According to ML-r²SCAN+rVV10 with HSE06 band edges, Zr at the Hf position in HfS<sub>2</sub> in P-3m1 (in the growth that favours it most) (remark: further charges may be stable) has a ΔH<sub>f</sub> (E<sub>F</sub> = E<sub>VBM</sub> + E<sub>g</sub>/2) of 0.1 eV. At the ML model of the study of a defect (r²SCAN, against HSE06's band edges, with one trapped carrier's self-interaction removed) level, Ga at the Ge position in Ba<sub>2</sub>GeO<sub>4</sub> in Pnma (remark: further charges may be stable) shows an E<sub>f</sub>(defect) at E<sub>F</sub> = (E<sub>V</sub> + E<sub>C</sub>)/2 for the most favorable chemical potentials of -0.4 eV. At the ML model of the study of a defect (r²SCAN+rVV10, against HSE06's band edges) level, H in an interstitial position in Sn<sub>2</sub>Ba<sub>5</sub>Sb<sub>6</sub> in Pbam (remark: further charges may be stable) shows an E<sub>f</sub>(defect) at E<sub>F</sub> = (E<sub>V</sub> + E<sub>C</sub>)/2 for the most favorable chemical potentials of 1.1 eV. According to ML-r²SCAN+rVV10 with HSE06 band edges, Li at the Cd position in Cd<sub>3</sub>Be<sub>6</sub>Mg<sub>6</sub>Te<sub>5</sub>S<sub>10</sub> in I-4m2 (in the growth that favours it most) (remark: further charges may be stable) has a ΔH<sub>f</sub> (E<sub>F</sub> = E<sub>VBM</sub> + E<sub>g</sub>/2) of -0.3 eV. According to ML-r²SCAN with HSE06 band edges, Tb at the Al position in Al<sub>3</sub>ScC<sub>3</sub> in P6<sub>3</sub>/mmc (in the growth that favours it most) (remark: further charges may be stable) has a ΔH<sub>f</sub> (E<sub>F</sub> = E<sub>VBM</sub> + E<sub>g</sub>/2) of 1.9 eV. According to ML-r²SCAN with HSE06 band edges, interstitial In in InTa3N6 in Ibca (in the growth that favours it most) (remark: further charges may be stable) has a ΔH<sub>f</sub> (E<sub>F</sub> = E<sub>VBM</sub> + E<sub>g</sub>/2) of 1.8 eV. At the ML-r²SCAN with HSE06 band edges level, a missing Zr atom in WZrZnO<sub>6</sub> in Pbcn (in the growth that favours it most) (remark: further charges may be stable) shows a ΔH<sub>f</sub> (E<sub>F</sub> = E<sub>VBM</sub> + E<sub>g</sub>/2) of 3.6 eV. At the ML-r²SCAN+rVV10 with HSE06 band edges level, S on Li's site in Li2BaS2 in P-3m1 (in the growth that favours it most) (remark: further charges may be stable) shows a ΔH<sub>f</sub> (E<sub>F</sub> = E<sub>VBM</sub> + E<sub>g</sub>/2) of 1.8 eV. According to ML-r²SCAN with HSE06 band edges, an Al antisite on the Cu site in AlHg<sub>2</sub>CuS<sub>4</sub> in Pmn2<sub>1</sub> (in the growth that favours it most) (remark: further charges may be stable) has a ΔH<sub>f</sub> (E<sub>F</sub> = E<sub>VBM</sub> + E<sub>g</sub>/2) of 0.3 eV. At the ML-r²SCAN with HSE06 band edges level, H in an interstitial position in Ti<sub>3</sub>O<sub>3</sub>N<sub>2</sub> in Cmcm (in the growth that favours it most) (remark: further charges may be stable) shows a ΔH<sub>f</sub> (E<sub>F</sub> = E<sub>VBM</sub> + E<sub>g</sub>/2) of 0.2 eV. According to ML-r²SCAN with HSE06 band edges, As at the O position in MgBaO<sub>2</sub> in Cmcm (in the growth that favours it most) (remark: further charges may be stable) has a ΔH<sub>f</sub> (E<sub>F</sub> = E<sub>VBM</sub> + E<sub>g</sub>/2) of 3.1 eV. According to an ML model of the study of a defect (r²SCAN+rVV10, against HSE06's band edges), H in an interstitial position in Sb<sub>16</sub>Se<sub>21</sub>S<sub>3</sub> in P-1 (remark: further charges may be stable) has an E<sub>f</sub>(defect) at E<sub>F</sub> = (E<sub>V</sub> + E<sub>C</sub>)/2 for the most favorable chemical potentials of 1.0 eV. At the ML-r²SCAN with HSE06 band edges level, an O self-interstitial in Ba<sub>2</sub>P<sub>2</sub>GeO<sub>9</sub> in P-1 (in the growth that favours it most) (remark: further charges may be stable) shows a ΔH<sub>f</sub> (E<sub>F</sub> = E<sub>VBM</sub> + E<sub>g</sub>/2) of 2.4 eV. According to ML-r²SCAN with HSE06 band edges, interstitial Se in BeSe in P63mc (in the growth that favours it most) (remark: further charges may be stable) has a ΔH<sub>f</sub> (E<sub>F</sub> = E<sub>VBM</sub> + E<sub>g</sub>/2) of 4.2 eV. At the ML-r²SCAN with HSE06 band edges level, Li on Mg's site in KMgGaF6 in P21/c (in the growth that favours it most) (remark: further charges may be stable) shows a ΔH<sub>f</sub> (E<sub>F</sub> = E<sub>VBM</sub> + E<sub>g</sub>/2) of -0.6 eV. According to ML-r²SCAN with HSE06 band edges, Al at the Bi position in BiSc<sub>6</sub>AcO<sub>12</sub> in Cm (in the growth that favours it most) (remark: further charges may be stable) has a ΔH<sub>f</sub> (E<sub>F</sub> = E<sub>VBM</sub> + E<sub>g</sub>/2) of 1.4 eV. At the ML-r²SCAN+rVV10 with HSE06 band edges level, interstitial Na in NaAlGe2P4 in Pc (in the growth that favours it most) (remark: further charges may be stable) shows a ΔH<sub>f</sub> (E<sub>F</sub> = E<sub>VBM</sub> + E<sub>g</sub>/2) of 1.2 eV. At the ML-r²SCAN with HSE06 band edges level, Ga at the vanadium position in VCu<sub>3</sub>S<sub>4</sub> in P4/nmm (in the growth that favours it most) (remark: further charges may be stable) shows a ΔH<sub>f</sub> (E<sub>F</sub> = E<sub>VBM</sub> + E<sub>g</sub>/2) of 1.4 eV. At the ML model of the study of a defect (r²SCAN, against HSE06's band edges, with one trapped carrier's self-interaction removed) level, Zn on Al's site in Ga3AlN4 in Cm (remark: further charges may be stable) shows an E<sub>f</sub>(defect) at E<sub>F</sub> = (E<sub>V</sub> + E<sub>C</sub>)/2 for the most favorable chemical potentials of 1.3 eV. At the ML-r²SCAN+rVV10 with HSE06 band edges level, S at the As position in GaB<sub>26</sub>As<sub>27</sub> in I-4m2 (in the growth that favours it most) (remark: further charges may be stable) shows a ΔH<sub>f</sub> (E<sub>F</sub> = E<sub>VBM</sub> + E<sub>g</sub>/2) of 1.5 eV. At the ML model of the study of a defect (r²SCAN, against HSE06's band edges) level, Br at the O position in TiZr<sub>3</sub>Pb<sub>4</sub>O<sub>12</sub> in I4mm (remark: further charges may be stable) shows an E<sub>f</sub>(defect) at E<sub>F</sub> = (E<sub>V</sub> + E<sub>C</sub>)/2 for the most favorable chemical potentials of 1.6 eV. According to ML-r²SCAN with HSE06 band edges, Si at the Sb position in CsSbP<sub>2</sub>O<sub>8</sub> in P-3 (in the growth that favours it most) (remark: further charges may be stable) has a ΔH<sub>f</sub> (E<sub>F</sub> = E<sub>VBM</sub> + E<sub>g</sub>/2) of 0.8 eV. According to ML-r²SCAN with HSE06 band edges, Al at the Ge position in Hg<sub>2</sub>Ge<sub>2</sub>AsP<sub>3</sub> in C2 (in the growth that favours it most) (remark: further charges may be stable) has a ΔH<sub>f</sub> (E<sub>F</sub> = E<sub>VBM</sub> + E<sub>g</sub>/2) of 0.6 eV. At the ML-r²SCAN with HSE06 band edges level, a missing Ca atom in Sr<sub>3</sub>CaF<sub>8</sub> in Pm-3m (in the growth that favours it most) (remark: further charges may be stable) shows a ΔH<sub>f</sub> (E<sub>F</sub> = E<sub>VBM</sub> + E<sub>g</sub>/2) of -1.2 eV. At the ML-r²SCAN with HSE06 band edges level, Li at the Y position in GaYO<sub>2</sub>S in P2<sub>1</sub>/m (in the growth that favours it most) (remark: further charges may be stable) shows a ΔH<sub>f</sub> (E<sub>F</sub> = E<sub>VBM</sub> + E<sub>g</sub>/2) of 1.6 eV. At the ML-r²SCAN with HSE06 band edges level, H in an interstitial position in chalcopyrite BeGeAs<sub>2</sub> (in the growth that favours it most) (remark: further charges may be stable) shows a ΔH<sub>f</sub> (E<sub>F</sub> = E<sub>VBM</sub> + E<sub>g</sub>/2) of 2.2 eV. At the ML model of the study of a defect (r²SCAN, against HSE06's band edges) level, P at the O position in CsVO<sub>6</sub>S in Pbcm (remark: further charges may be stable) shows an E<sub>f</sub>(defect) at E<sub>F</sub> = (E<sub>V</sub> + E<sub>C</sub>)/2 for the most favorable chemical potentials of 5.1 eV. At the ML model of the study of a defect (r²SCAN, against HSE06's band edges) level, Mg at the Cu position in CuK<sub>3</sub>Te<sub>2</sub> in R-3c (remark: further charges may be stable) shows an E<sub>f</sub>(defect) at E<sub>F</sub> = (E<sub>V</sub> + E<sub>C</sub>)/2 for the most favorable chemical potentials of 1.6 eV. At the ML-r²SCAN+rVV10 with HSE06 band edges level, H in an interstitial position in CdMgGe<sub>2</sub>As<sub>4</sub> in I-4 (in the growth that favours it most) (remark: further charges may be stable) shows a ΔH<sub>f</sub> (E<sub>F</sub> = E<sub>VBM</sub> + E<sub>g</sub>/2) of 1.5 eV. At the ML-r²SCAN with HSE06 band edges level, a Mg antisite on the As site in CrMg<sub>4</sub>As<sub>6</sub>O<sub>22</sub> in P2<sub>1</sub> (in the growth that favours it most) (remark: further charges may be stable) shows a ΔH<sub>f</sub> (E<sub>F</sub> = E<sub>VBM</sub> + E<sub>g</sub>/2) of 4.8 eV. At the ML-r²SCAN+rVV10 with HSE06 band edges level, a missing Rb atom in ReGa<sub>4</sub>RbAs<sub>2</sub>Se<sub>12</sub> in P1 (in the growth that favours it most) (remark: further charges may be stable) shows a ΔH<sub>f</sub> (E<sub>F</sub> = E<sub>VBM</sub> + E<sub>g</sub>/2) of 0.3 eV. At the ML-r²SCAN with HSE06 band edges level, a missing Li atom in ZnLi<sub>2</sub>GeS<sub>4</sub> in I-42m (in the growth that favours it most) (remark: further charges may be stable) shows a ΔH<sub>f</sub> (E<sub>F</sub> = E<sub>VBM</sub> + E<sub>g</sub>/2) of 0.5 eV.